Approximate values from a learned model for materials that may not exist (not simulated directly):

B<sub>4</sub>Sc<sub>3</sub> (Immm, no. 71), (100)-oriented surface / ML-r²SCAN+rVV10 / electron work function 3.4 eV
As<sub>2</sub>CaZr (I4<sub>1</sub>/amd, no. 141), (001)-oriented surface / ML-DFT-r2SCAN / electron work function 4.1 eV
Pt7Al2 (P-3m1), (0001) surface / ML-DFT-r2SCAN / electron work function 5.3 eV
RhSi<sub>4</sub> (P3<sub>1</sub>21, no. 152), (01-12)-oriented surface / ML-DFT-r2SCAN / electron work function 4.7 eV